# Estimates from a network trained on simulations for real and hypothetical materials

With ML-RPBE, we obtain for a (11-1)-oriented Cs2AsSe3 surface in P2_1/c, no. 14 a RPBE adsorption energy of O of 1.5 eV.
Calculations on the (120) surface of NbV4B6 in Cmmm with ML-RPBE yield a RPBE adsorption energy of N of -1.5 eV.
Calculations on a (10-11)-oriented Mo3Al3Si2 surface in R32, no. 155 with ML-RPBE yield a RPBE adsorption energy of H of -0.5 eV.
Calculations on a (130)-oriented YAgSn4 surface in Cmmm, no. 65 with ML-RPBE yield a RPBE adsorption energy of C of 3.5 eV.
Calculations on a (001)-oriented RbLuPd6Ag2B2 surface in Amm2, no. 38 with an ML model of the study of adsorption in HSE06+D4 (starting from r2SCAN's structures) yield an adsorption energy E_ads of OH calculated using HSE06 with the D4 dispersion correction of -0.3 eV.
With ML-RPBE, we obtain for a (111)-oriented Zr2Ti2In3 surface in Cmmm, no. 65 a RPBE adsorption energy of H of -0.9 eV.
With an ML model of the study of adsorption in HSE06 (starting from r2SCAN's structures), we obtain for a (001)-oriented K2Sc2Sb2S surface in I4/mmm, no. 139 a HSE06 ΔE_ads(S) of -0.4 eV.
Calculations on a (0001)-oriented Y2VFe2NiSnO11 surface in P3m1, no. 156 with ML-r2SCAN yield an O adsorption energy (r2SCAN) of 1.7 eV.
Calculations on a (201)-oriented Co5Ir surface in Cm, no. 8 with ML-RPBE yield a RPBE adsorption energy of H of -0.5 eV.
Calculations on a (102)-oriented CaMnPd6 surface in P4/mmm, no. 123 with ML-RPBE yield a RPBE adsorption energy of O of 0.4 eV.
Calculations on a (010)-oriented HfAg3 surface in Pmmn, no. 59 with an ML model of the study of adsorption in HSE06+D4 (starting from r2SCAN's structures) yield a ΔE_ads of H (HSE06-D4) of -0.6 eV.
With ML-RPBE, we obtain for a (102)-oriented CoPd2Pt9 surface in P4/mmm, no. 123 a RPBE-calculated adsorption energy E_ads for CH3 of 0.7 eV.
With ML-RPBE, we obtain for the (101) surface of FeGe in P4/mmm a RPBE adsorption energy of O of 0.3 eV.
With ML-RPBE, we obtain for the (11-20) surface of VRe2Co9 in R3m a RPBE-calculated adsorption energy E_ads for CO of -1.9 eV.
With ML-RPBE, we obtain for a (0001)-oriented Y4V5Ni3 surface in R-3m, no. 166 a RPBE-calculated adsorption energy E_ads for OH of -2.0 eV.
With ML-RPBE, we obtain for a (0001)-oriented Zr3Cu3C5 surface in P6_3/mmc, no. 194 a RPBE-calculated adsorption energy E_ads for OH of -0.2 eV.